Rough figures, taken from calculations and perturbed at random

Compound; Case; Functional; Remark; Thermodynamic -1/-2 level above the valence band [eV]
4H-SiC; nearest-neighbor pair of a Sc_Si substitution and a B atom occupying a C site; approximate HSE06; B_C–Sc_Si can rearrange into a lower defect; 2.83